Estimates for ideal, clean interfaces

surrogate r2SCAN+rVV10 run on fcc Pt(110) with an orthorhombic Y3Ge4(001) overlayer finished: work of separation = 4.7 J/m²
surrogate r2SCAN+rVV10 run on rhombohedral NaYS2(10-14) with a tetragonal AgAlS2(101) overlayer finished: work of separation = 0.56 J/m²